{"formula": "Zr15Ni2Te2S24", "sg": "P-1", "xc": "ML-r²SCAN+rVV10", "interband ε2 (5 eV)": 7.52}